crystal  symmetry  case  method  remark  result
Al2Cd4Sb3As3S10  Pm  -  ML-r²SCAN+rVV10  -  electron effective mass 0.36 m_0
tetragonal Ru$_{2}$BaH$_{6}$(101) slab  P4$_{1}$2$_{1}$2  from the bulk band edges  ML-hybrid DFT (HSE06)  -  VBM depth below vacuum 4.49 eV
K3H5P4O14  C2/c  -  ML-hybrid DFT (HSE06)  -  optical dielectric constant 2.20
Ba2MgBiSb  Cmc21  Cr on Mg's site  ML-r²SCAN+rVV10 with HSE06 band edges  further charges may be stable  charge-state transition level (+/0) referenced to the VBM 0.11 eV